Calculated results with some random noise added

The complex formed by Y on the Zr site and Ti on the Zr site in monoclinic zirconia (P21/c) was studied in approximate hybrid DFT (HSE06) (remark: the host may rearrange around Ti_Zr–Y_Zr(+1)), where its transition level above valence band (+1/0) equals 0.21 eV.
Within approximate hybrid DFT (HSE06), the complex formed by Sn on the Ga site and Sn on the Ga site in monoclinic IGZO (P2/m) (an ordered alloy) is found to have a binding energy (positive if they attract) (Fermi level at mid-gap) of -0.43 eV.
Within approximate hybrid DFT (HSE06), the complex formed by a W vacancy and O on the Se site in 2H-tungsten diselenide is found to have a binding energy (positive if they attract) (O_Se(0) + v_W(-1) → O_Se–v_W(-1)) of 0.94 eV.
The complex formed by F on the N site and C on the Ga site in gallium nitride was studied in approximate hybrid DFT (HSE06), where its binding energy (positive if they attract) (between neutral defects) equals 1.96 eV.
The complex formed by a N vacancy and C on the Si site in β-silicon nitride (P63/m) was studied in approximate hybrid DFT (HSE06) (remark: C_Si–v_N can rearrange into a lower defect), where its binding energy (positive if they attract) (C_Si(-1) + v_N(-1) → C_Si–v_N(-2)) equals 2.19 eV.
Within approximate hybrid DFT (HSE06), Ti on Hf's site next to interstitial H in monoclinic HfO2 (P21/c) is found to have a binding energy (positive if they attract) (Ti_Hf(-1) + H_i(-1) → Ti_Hf–H_i(-2)) of -0.29 eV.
Within approximate hybrid DFT (HSE06), the complex formed by C on a lattice site and As on a lattice site in silicon is found to have a binding energy (positive if they attract) (As_Si(+1) + C_Si(0) + 2 e⁻ → As_Si–C_Si(-1)) of -0.26 eV.
Within approximate DFT (r2SCAN), Cr migration by the interstitial mechanism in WS2 (P63/mmc) (bulk 2H, charge +1, unpaired electrons: 5) is found to have a migration barrier (within the (0 0 1) plane) of 1.18 eV.